ML estimates for real and hypothetical materials (not first-principles results):

an ML model of a dielectric-dependent hybrid + SOC run on junction between Ba₀.₅Pb₀.₅HfO₃ and Ba₀.₅Sr₀.₅HfO₃ on a (001) BaSnO₃ substrate (remark: this method failed a lab check) finished: Ev(first layer) - Ev(second layer) = 0.84 eV
an ML model of a dielectric-dependent hybrid + SOC run on junction between PbTiO₃ and SrZrO₃ on a (001) KTaO₃ substrate (remark: this method failed a lab check) finished: Ev(first layer) - Ev(second layer) = 1.54 eV